Cu2CoS4 in Fd-3m, neutral Cu vacancy, Cu-rich by ML-r²SCAN -> formation energy 1.59 eV
(010)-oriented YPtGe$_{2}$ surface in Cmcm, No. 63 by ML-RPBE -> ΔE_S (RPBE) -1.32 eV
Ga$_{0.1875}$In$_{0.8125}$P/GaAs, coherently strained to (001)-oriented GaAs by ML-HSE06 with spin–orbit coupling (remark: this method failed a lab check) -> E$_{v}$(first layer) - E$_{v}$(second layer) -0.34 eV
LaScGe$_{2}$O$_{7}$ in C2, No. 5 by ML-r²SCAN -> shear modulus 49 GPa
Sr3CaSi2 in Ibam, (011) surface, from the bulk band edges by ML-HSE06 -> ionisation energy 3.08 eV
a-Co–P (31 at.% Co and 69 at.% P) by ML-r²SCAN (remark: a learned potential made the glass) -> ΔE$_{form}$ -0.23 eV atom⁻¹
(001)-oriented Ca$_{2}$LaCu$_{3}$O$_{7}$ surface in Pmmm, No. 47 by ML-r²SCAN -> surface formation energy 1.00 J m⁻²
SrCuTlF$_{7}$ in C2/c, No. 15 by ML-r²SCAN -> shear modulus 23.0 GPa
Sc3Ir on amorphous Al2O3 with 7 O/nm² between them by ML-r²SCAN (remark: a learned potential made the glass; this method failed a lab check) -> eWF 3.30 eV
ScRu/diamond(110) metal-semiconductor junction by ML-r2SCAN with HSE06 band edges (remark: this method failed a lab check) -> electron injection barrier 4.34 eV
Mg$_{2}$ZnMoN$_{4}$ in I$\bar{4}$2m, No. 121 by ML-r2SCANh -> electronic part of the relative permittivity (ε$_{el}$) 5.51
monolayer ZrS2 on Ir(100) by ML-r2SCAN+rVV10 -> unrelaxed interfacial cleavage energy 2.34 J m⁻²
4H-SiC with an a-Sr$_{0.6}$Al$_{0.4}$O$_{1.2}$ overlayer by ML-r2SCAN with hybrid band edges (remark: a learned potential made the glass; this method failed a lab check) -> conduction-edge offset (insulator relative to the semiconductor) 0.38 eV
Sc$_{2}$Ta$_{7}$Mo$_{3}$P$_{3}$C$_{6}$ in P$\bar{6}$m2, No. 187 by ML-r²SCAN -> free-carrier plasma frequency 3.03 eV
Ta$_{2}$B/4H-SiC(000$\bar{1}$) metal-semiconductor junction by ML-r2SCAN with HSE06 band edges (remark: this method failed a lab check) -> electron injection barrier 1.28 eV
iridium in Fm$\bar{3}$m, No. 225, Tc as a dilute alloying solute by ML-r²SCAN -> enthalpy of dissolution of the solute from its elemental form -0.44 eV